Values estimated by a neural network

| crystal | symmetry | case | functional | remark | result |
|---|---|---|---|---|---|
| Hf3Mg4SiO12 | P21/m | neutral O vacancy, O-rich | ML-r2SCAN meta-GGA | - | formation enthalpy 6.61 eV |
| CsS(011) [Immm] covered by CrSBr(001) [Pmmn] | - | - | ML-r2SCAN+rVV10 | this method failed a lab check | work of separation W_sep 0.26 J m-2 |